Estimates, from a fitted model

fwiw the ML-estimated volume per atom of Al3Zn5O9F is 11.12 Å^3